Estimated by a model fitted to DFT

formula  space group  system  theory  result
Si2N2O  -  In_i^+3, orthorhombic  surrogate HSE06  migration energy 1.01 eV
In2O3  Ia-3  gallium migration by the interstitial mechanism, bixbyite, charge +3  estimated HSE06  migration barrier 1.02 eV
GaP  -  Mn_int in the +2 charge state, zinc-blende  estimated HSE06  energy barrier for diffusion (excluding formation) 0.9 eV
ZrSiO4  -  Pt atom at an interstitial site carrying total charge +2, zircon-type  ML-r2SCAN  long-range migration barrier 1.09 eV
TaC  -  F_C–V_C complex, rock-salt  surrogate r2SCAN  migration barrier 3.15 eV
InP  F-43m  W migration by the vacancy mechanism, zinc-blende, on In's site, paired with a vacancy of In, charge 0  estimated r2SCAN  migration barrier 2.24 eV
CdTe  F-43m  Br atom at an interstitial site in charge state +1, zinc-blende  ML-estimated r2SCAN  diffusion barrier 0.58 eV
rhombohedral lithium tantalate  No. 161  interstitial vanadium diffusion, rhombohedral, q = 0  ML-r²SCAN  migration barrier 1.45 eV
silicon  -  Si-site F with an adjacent Si vacancy [-1]  ML-HSE06  activation energy for migration 1.95 eV
ZnTe  F-43m  migration of interstitial phosphorus, zinc-blende, charge +3  surrogate r2SCAN  migration barrier 1.21 eV
cubic ordered Si$_{0.5}$Ge$_{0.5}$  F$\bar{4}$3m, #216  migration of the vanadium interstitial, ordered zinc-blende, doubly positive  ML-r2SCAN  migration barrier 1.48 eV
4H-SiC  P63mc  vanadium diffusing interstitially, charge state 0  estimated r²SCAN  migration barrier 2.8 eV
rock-salt TiN  -  Co_N + V_N complex  estimated r2SCAN  diffusion barrier 3.43 eV
Ge  -  interstitial Ta atom carrying total charge +1, diamond-cubic  surrogate HSE06  diffusion barrier 1.6 eV
GeO2  -  interstitial Mo atoms in charge state +1, rutile  estimated r2SCAN  diffusion barrier 1.44 eV
AlAs  F-43m  interstitial O in charge state -2, zinc-blende  ML-predicted HSE06  rate-limiting migration barrier 2.03 eV
polar orthorhombic HfO2  -  interstitially diffusing Ni with charge +1  ML-r2SCAN  migration barrier 1.49 eV
diamond  -  C-site Te with an adjacent C vacancy carrying total charge +1  ML-estimated HSE06  migration barrier 11.02 eV
LaAlO3  R-3c  As interstitial in charge state +5, rhombohedral  ML-estimated HSE06  diffusion barrier 2.66 eV
AlN  P63mc  N-site O with an adjacent N vacancy, q = 0, wurtzite  ML-r2SCAN  energy barrier for diffusion (excluding formation) 4.89 eV
SnO  -  interstitial Bi atoms in the +1 charge state, tetragonal  estimated HSE06  energy barrier for diffusion (excluding formation) 0.9 eV
bcc W  -  Ge_W–V_W complex  estimated r2SCAN  activation energy for migration 2.16 eV
tetragonal ZrO2  -  Cr(i) in charge state +1  surrogate r2SCAN  migration enthalpy 1.65 eV
InGaZnO4  P2/m  H in interstitial configuration in charge state -1, ordered crystalline  ML-r2SCAN  activation energy for migration 0.84 eV
Al2O3  C2/m  interstitial Cu diffusion, θ-phase, charge +2  ML-estimated r2SCAN  hopping barrier for long-range diffusion 0.31 eV
hafnon, HfSiO4  -  +3 state of interstitial Mn atoms  surrogate HSE06  hopping barrier for long-range diffusion 0.68 eV
CaF2  Fm-3m  Pd on interstitial sites, q = +2, fluorite-type  ML-estimated r2SCAN  long-range migration barrier 2.06 eV
zinc-blende ZnSe  -  La(i) in the +3 charge state  ML-r2SCAN  hopping barrier for long-range diffusion 1.31 eV
WS2  P63/mmc  Cr_i, q = 0, bulk 2H  surrogate HSE06  long-range migration barrier 1.1 eV
SnO2  P42/mnm  interstitial Sr atom carrying total charge +2, rutile  ML-estimated HSE06  energy barrier for diffusion (excluding formation) 0.68 eV
BN  F-43m  migration of interstitial Br, zinc-blende, charge +1  surrogate r2SCAN  migration barrier 2.75 eV
TiO2  P42/mnm  Co migration by the interstitial mechanism, rutile, charge 0  ML-predicted HSE06  migration barrier 0.62 eV